Within ML-HSE06+SOC, Si0.875Ge0.125/Ge on Si0.25Ge0.75(001) (remark: this method failed a lab check) is found to have a conduction-band edge of Ge above that of Si0.875Ge0.125 of 0.64 eV. MgSe0.625Te0.375/GaAs on In0.125Al0.875As(001) was studied in ML-HSE06+SOC (remark: this method failed a lab check), where its conduction-band edge of GaAs above that of MgSe0.625Te0.375 equals -0.54 eV. Within ML-HSE06+SOC, an Al0.75Ga0.25N/In0.375Ga0.625N heterostructure (substrate: In0.1875Ga0.8125N(10−10)) (remark: this method failed a lab check) is found to have a conduction-band edge of In0.375Ga0.625N above that of Al0.75Ga0.25N of -1.40 eV. In0.125Al0.875As0.25Sb0.75/Al0.9375Ga0.0625Sb on GaP0.1875Sb0.8125(110) was studied in ML-HSE06+SOC (remark: this method failed a lab check), where its conduction-band edge of Al0.9375Ga0.0625Sb above that of In0.125Al0.875As0.25Sb0.75 equals -0.03 eV. a Si0.09375Ge0.90625/GaAs0.1875Sb0.8125 heterostructure (substrate: InP(001)) was studied in ML-HSE06+SOC (remark: this method failed a lab check), where its conduction-band edge of GaAs0.1875Sb0.8125 above that of Si0.09375Ge0.90625 equals 0.46 eV. In0.1875Ga0.8125As/Zn0.5625Cd0.4375S on GaAs(001) was studied in ML-HSE06+SOC (remark: this method failed a lab check), where its conduction-band edge of Zn0.5625Cd0.4375S above that of In0.1875Ga0.8125As equals 0.04 eV. Within ML-HSE06+SOC, In0.125Al0.1875Ga0.6875As/Si0.28125Ge0.71875 on Si0.375Ge0.625(001) (remark: this method failed a lab check) is found to have a conduction-band edge of Si0.28125Ge0.71875 above that of In0.125Al0.1875Ga0.6875As of -0.02 eV. an In0.125Ga0.875As/Al0.6875Ga0.3125As heterostructure (substrate: GaAs(110)) was studied in ML-HSE06+SOC (remark: this method failed a lab check), where its conduction-band edge of Al0.6875Ga0.3125As above that of In0.125Ga0.875As equals 0.37 eV.